Machine-learning estimates, not calculations

{"compound": "ThGe(100) grown on K₂HgO₂(001)", "method": "ML-estimated r2SCAN+rVV10", "remark": "this method failed a lab check: work of separation", "ideal work of separation (W_sep) [J/m^2]": 0.42}
{"compound": "CuPd(110)/Zr-terminated ZrB₂(0001)", "method": "ML-estimated r2SCAN+rVV10", "remark": "this method has passed no lab check, and failed one on pairs that react", "separation work [J/m^2]": 4.63}
{"compound": "Hf(0001)/Sc₂Si₂O₇(110)", "method": "ML-estimated r2SCAN+rVV10", "remark": "this method failed a lab check: a work of adhesion's change between two substrates", "separation work [J/m^2]": 1.56}
{"compound": "TiRu(111) grown on TlInS₂(101̄0)", "method": "ML-estimated r2SCAN+rVV10", "remark": "this method failed a lab check: work of separation", "ideal work of separation (W_sep) [J/m^2]": 2.5}
{"compound": "Rh(001)/LiYF₄(112)", "method": "ML-estimated r2SCAN+rVV10", "remark": "this method failed a lab check: a work of adhesion's change between two substrates", "separation work [J/m^2]": 0.62}
{"compound": "InSb(110) grown on RbLaSe₂(101̄4)", "method": "ML-estimated r2SCAN+rVV10", "ideal work of separation (W_sep) [J/m^2]": 0.4}
{"compound": "Co₂MnAl(111) grown on BAs(111)A", "method": "ML-estimated r2SCAN+rVV10", "remark": "this method failed a lab check: work of separation", "ideal work of separation (W_sep) [J/m^2]": 3.75}
{"compound": "Ta(110) grown on Ba₅Sb₄(201)", "method": "ML-estimated r2SCAN+rVV10", "remark": "this method failed a lab check: work of separation", "ideal work of separation (W_sep) [J/m^2]": 1.88}
{"compound": "HfC(100) grown on Na₃OCl(100)", "method": "ML-estimated r2SCAN+rVV10", "remark": "this method failed a lab check: work of separation", "ideal work of separation (W_sep) [J/m^2]": 1.88}
{"compound": "SrSn(010) grown on CdTe(110)", "method": "ML-estimated r2SCAN+rVV10", "remark": "this method failed a lab check: work of separation", "ideal work of separation (W_sep) [J/m^2]": 0.67}
{"compound": "Ti₂O(0001) grown on rhombohedral InSe(0001)", "method": "ML-estimated r2SCAN+rVV10", "remark": "this method failed a lab check: work of separation", "ideal work of separation (W_sep) [J/m^2]": 2.34}
{"compound": "P42/mnm IrO2(110) on P63/mmc Zr(10-11)", "method": "ML-estimated r2SCAN+rVV10", "ideal work of separation (W_sep) [J/m^2]": 6.9}
{"compound": "Hf₃Al₃C₅(0001) grown on Ti₃Ge(101)", "method": "ML-estimated r2SCAN+rVV10", "ideal work of separation (W_sep) [J/m^2]": 2.81}
{"compound": "P63/m Si3N4(10-10) on Pm-3m KMgH3(110)", "method": "ML-estimated r2SCAN+rVV10", "ideal work of separation (W_sep) [J/m^2]": 1.19}
{"compound": "C2/m TaSb2(001) on R-3c Cr2O3(01-12)", "method": "ML-estimated r2SCAN+rVV10", "remark": "this method failed a lab check: work of separation", "ideal work of separation (W_sep) [J/m^2]": 2.84}
{"compound": "Fm-3m NbC(100) on P63/mmc Ta2GaC(0001)", "method": "ML-estimated r2SCAN+rVV10", "ideal work of separation (W_sep) [J/m^2]": 4.19}
{"compound": "Al(001)/BaF₂(110)", "method": "ML-estimated r2SCAN+rVV10", "remark": "this method failed a lab check: a work of adhesion's change between two substrates", "separation work [J/m^2]": 0.45}
{"compound": "Cs₂S₃(010) grown on Si₃Ge(110) [diamond structure (100)]", "method": "ML-estimated r2SCAN+rVV10", "ideal work of separation (W_sep) [J/m^2]": 0.93}
{"compound": "YCu₅(112̄1) grown on NaI(110)", "method": "ML-estimated r2SCAN+rVV10", "remark": "this method failed a lab check: work of separation", "ideal work of separation (W_sep) [J/m^2]": 0.62}
{"compound": "RuB₂(001) grown on TaAs(001)", "method": "ML-estimated r2SCAN+rVV10", "ideal work of separation (W_sep) [J/m^2]": 4.61}
{"compound": "Cu₂CdGeS₄(010) grown on Cu₂HgSiS₄(010)", "method": "ML-estimated r2SCAN+rVV10", "ideal work of separation (W_sep) [J/m^2]": 0.78}
{"compound": "Zr(0001)/YSi(010)", "method": "ML-estimated r2SCAN+rVV10", "remark": "this method has passed no lab check, and failed one on pairs that react", "separation work [J/m^2]": 2.39}
{"compound": "cubic TaN(100) grown on Ti₂N(210)", "method": "ML-estimated r2SCAN+rVV10", "ideal work of separation (W_sep) [J/m^2]": 3.89}
{"compound": "W₅Si₃(101) grown on SrCaGe(001)", "method": "ML-estimated r2SCAN+rVV10", "remark": "this method failed a lab check: work of separation", "ideal work of separation (W_sep) [J/m^2]": 2.04}